Surrogate-model predictions

Compound	Case	Method	Remark	Result
β-Si3N4	interstitial O atom with Re at a site normally held by Si as its nearest neighbour	estimated HSE06	shallow levels aren't counted	transition level above valence band (-2/-3) 5.22 eV
4H-SiC	complex of one Ti atom in place of a host Si atom and substitutional Bi on the C site at nearest-neighbour separation	ML-estimated HSE06	-	binding energy of the pair in charge state +2 0.82 eV